Surrogate-model predictions

According to ML-estimated r2SCAN+rVV10, P-3m1 Ag2F(10-10) on a P6/mmm TaB2(10-11) substrate has a work of interfacial separation of 2 J/m².
At the ML-estimated r2SCAN+rVV10 level, Pnma PdGe(011) on Cmcm La3TaO7(001) (remark: this method failed a lab check: work of separation) shows a work of interfacial separation of 1.1 J/m².
At the ML-estimated r2SCAN+rVV10 level, Pm-3m TiRe(110) on a P6/mmm BaAg5(11-21) substrate shows a work of interfacial separation of 2.56 J/m².
According to ML-estimated r2SCAN+rVV10, I4/mcm Cr5B3(112) on a Cmcm BaZnOS(010) substrate (remark: this method failed a lab check: work of separation) has a work of interfacial separation of 1.76 J/m².
According to ML-estimated r2SCAN+rVV10, Pm-3m VTc(100) on a Pbcm CaNb2O4(010) substrate (remark: this method failed a lab check: work of separation) has a work of interfacial separation of 1.19 J/m².
At the ML-estimated r2SCAN+rVV10 level, Fe(110) in contact with SiO2(001) (α-cristobalite structure) (remark: this method failed a lab check: a work of adhesion's change between two substrates) shows a work of separation (WoS) of 2.33 J/m².
At the ML-estimated r2SCAN+rVV10 level, Ta(110) in contact with Sc2Si2O7(110) (thortveitite type) (remark: this method failed a lab check: a work of adhesion's change between two substrates) shows a work of separation (WoS) of 1.58 J/m².
According to ML-estimated r2SCAN+rVV10, P6_422 TaSi2(10-11) on an Im-3m Na(110) substrate has a work of interfacial separation of 1.32 J/m².
At the ML-estimated r2SCAN+rVV10 level, P6_3/mmc Os(0001) on an I4_1md TaAs(103) substrate shows a work of interfacial separation of 3.36 J/m².
According to ML-estimated r2SCAN+rVV10, Fm-3m HfN(100) on a P2_13 FeSi(100) substrate (remark: this method failed a lab check: work of separation) has a work of interfacial separation of 4.04 J/m².
According to ML-estimated r2SCAN+rVV10, I4/mcm Nb5Si3(100) on a P6_3/mmc Co(10-11) substrate has a work of interfacial separation of 4.36 J/m².
According to ML-estimated r2SCAN+rVV10, P6_3/mmc PtSb(10-10) on a P6_3/mmc ZrNi3(10-10) substrate has a work of interfacial separation of 3.24 J/m².
According to ML-estimated r2SCAN+rVV10, P4/mmm TaRu(110) on R-3m Al4C3(0001) (remark: this method failed a lab check: work of separation) has a work of interfacial separation of 2.46 J/m².
According to ML-estimated r2SCAN+rVV10, Cmcm Hf3AlN(010) on a Fm-3m Pd(110) substrate has a work of interfacial separation of 5.61 J/m².
According to ML-estimated r2SCAN+rVV10, Fm-3m NaH(100) on a P4/nmm WO3(001) substrate has a work of interfacial separation of 0.5 J/m².
According to ML-estimated r2SCAN+rVV10, R-3c AlF3(10-14) on a P-43m Cu3TaTe4(110) substrate has a work of interfacial separation of 0.62 J/m².
According to ML-estimated r2SCAN+rVV10, Cmcm Y3Ge4(001) on a P6/mmm SrAg5(11-21) substrate has a work of interfacial separation of 1.71 J/m².
At the ML-estimated r2SCAN+rVV10 level, P2_1/c TaON(100) on an I4/mmm Ba4As2O(001) substrate shows a work of interfacial separation of 1.01 J/m².
According to ML-estimated r2SCAN+rVV10, P4/nmm TaMoN(001) on I4/mcm Hf2Si(211) has a work of interfacial separation of 2.48 J/m².
At the ML-estimated r2SCAN+rVV10 level, Sr(001) in contact with KBr(001) (rock salt type) (remark: this method failed a lab check: a work of adhesion's change between two substrates) shows a work of separation (WoS) of 0.29 J/m².
According to ML-estimated r2SCAN+rVV10, I4/mmm In(001) on a P6_3/m Nb3S4(10-10) substrate has a work of interfacial separation of 1.47 J/m².
According to ML-estimated r2SCAN+rVV10, Fm-3m Cu(100) on a Pm-3m HfIr3(111) substrate has a work of interfacial separation of 3.95 J/m².
At the ML-estimated r2SCAN+rVV10 level, P2_1/c SrBiO3(10-1) on a Pnma LaYO3(001) substrate shows a work of interfacial separation of 2.28 J/m².
According to ML-estimated r2SCAN+rVV10, Al(111) in contact with LiTaO3(10−10) (lithium niobate type) (remark: this method failed a lab check: a work of adhesion's change between two substrates) has a work of separation (WoS) of 1.13 J/m².
At the ML-estimated r2SCAN+rVV10 level, Pt(001) in contact with Co-terminated CoSi(111) (FeSi type) (remark: this method has passed no lab check, and failed one on pairs that react) shows a work of separation (WoS) of 4.26 J/m².
According to ML-estimated r2SCAN+rVV10, P6_3/mmc Sr(10-11) on an I4/mcm Zr2Ni(101) substrate has a work of interfacial separation of 1.57 J/m².
According to ML-estimated r2SCAN+rVV10, Pa-3 CuS2(100) on a Pnma Ni2Ge(100) substrate has a work of interfacial separation of 1.48 J/m².
At the ML-estimated r2SCAN+rVV10 level, R-3m MgCN2(01-12) on a P-31m CdAs2O6(10-11) substrate shows a work of interfacial separation of 1.01 J/m².
According to ML-estimated r2SCAN+rVV10, I-42m Cu2CdSnTe4(101) on a P-3m1 ZrS2(0001) substrate has a work of interfacial separation of 0.25 J/m².
According to ML-estimated r2SCAN+rVV10, P4132 Nb3Al2C(110) on P63/mmc Re(10-11) has a work of interfacial separation of 4.79 J/m².
According to ML-estimated r2SCAN+rVV10, Fm-3m K2Te(110) on Pbam PbZrO3(100) has a work of interfacial separation of 0.65 J/m².
At the ML-estimated r2SCAN+rVV10 level, Pm-3m Cu3Au(111) on a Pm-3m TiRe(111) substrate shows a work of interfacial separation of 3.79 J/m².